# Surrogate-model predictions for possibly hypothetical materials (not first-principles results)

C5H5K (No. 62) by ML-r2SCAN+rVV10 → mean electron mass 2.02 electron masses
CH7F5N6O2S (P-1) by ML-r2SCAN+rVV10 → mean electron mass 8.3 electron masses